Estimated by a model fitted to DFT

[ML-estimated r2SCAN+rVV10] P4/mmm SrNb4O6(001) on I4/mmm Ba2ZrO4(001) (remark: this method failed a lab check: work of separation): work of separation W_sep = 2.37 J m-2
[ML-estimated r2SCAN+rVV10] Tc(10-11) grown on CsPbF3(110) (remark: this method failed a lab check: work of separation): work of separation W_sep = 0.98 J m-2
[ML-estimated r2SCAN+rVV10] Pnma NiSi(111) on P6/mmm MgB2(10-10): work of separation W_sep = 3.69 J m-2
[ML-estimated r2SCAN+rVV10] Cu15Si4(110) grown on TlBr(110) (remark: this method failed a lab check: work of separation): work of separation W_sep = 0.94 J m-2
[ML-estimated r2SCAN+rVV10] Mo5Si3(100) grown on Cu(100): work of separation W_sep = 3.77 J m-2
[ML-estimated r2SCAN+rVV10] Al(001) on top of SiO2(111) (α-cristobalite structure) (remark: this method failed a lab check: a work of adhesion's change between two substrates): work of separation W_sep = 0.74 J m-2
[ML-estimated r2SCAN+rVV10] Fm-3m TaN(100) on Fm-3m Mg2Si(110) (remark: this method failed a lab check: work of separation): work of separation W_sep = 1.54 J m-2
[ML-estimated r2SCAN+rVV10] Gd2BiO2(101) grown on HfW2(110): work of separation W_sep = 2.98 J m-2
[ML-estimated r2SCAN+rVV10] Ag(100) grown on NaScO2(10-14) (remark: this method failed a lab check: work of separation): work of separation W_sep = 0.61 J m-2
[ML-estimated r2SCAN+rVV10] NaScO2(0001) grown on BaPdS2(110): work of separation W_sep = 1.09 J m-2
[ML-estimated r2SCAN+rVV10] VNi3(001) grown on ZrGe(001): work of separation W_sep = 3.41 J m-2
[ML-estimated r2SCAN+rVV10] Co2MnSn(100) grown on Na(111): work of separation W_sep = 1.6 J m-2
[ML-estimated r2SCAN+rVV10] Ag2BaS2(0001) grown on hexagonal ZnS(10-10): work of separation W_sep = 0.58 J m-2
[ML-estimated r2SCAN+rVV10] FeAl3Si2(110) grown on SrMg2Sb2(0001) (remark: this method failed a lab check: work of separation): work of separation W_sep = 1.22 J m-2
[ML-estimated r2SCAN+rVV10] P-6m2 NbN(10-12) on Fd-3m C(100) (remark: this method failed a lab check: work of separation): work of separation W_sep = 5.87 J m-2
[ML-estimated r2SCAN+rVV10] Hf2S(0001) grown on TiB(001): work of separation W_sep = 5 J m-2
[ML-estimated r2SCAN+rVV10] Pnma P2O5(100) on Fm-3m Rb2Te(110): work of separation W_sep = 0.32 J m-2
[ML-estimated r2SCAN+rVV10] V3Sb(100) grown on Mg(0001): work of separation W_sep = 1.79 J m-2
[ML-estimated r2SCAN+rVV10] Ag(100) grown on RbErS2(10-14) (remark: this method failed a lab check: work of separation): work of separation W_sep = 0.79 J m-2
[ML-estimated r2SCAN+rVV10] fcc Co(111) grown on PbO(100) (remark: this method failed a lab check: work of separation): work of separation W_sep = 0.93 J m-2
[ML-estimated r2SCAN+rVV10] Rh(100) grown on Sc5Si3(0001): work of separation W_sep = 4.89 J m-2
[ML-estimated r2SCAN+rVV10] Co2AlSi2(0001) grown on PtSn2(111): work of separation W_sep = 1.47 J m-2
[ML-estimated r2SCAN+rVV10] Fm-3m Au(110) on F-43m InAs(110) (remark: this method failed a lab check: work of separation): work of separation W_sep = 1.42 J m-2
[ML-estimated r2SCAN+rVV10] V3Si(100) grown on SnSe(010) [Cmcm] (remark: this method failed a lab check: work of separation): work of separation W_sep = 2.07 J m-2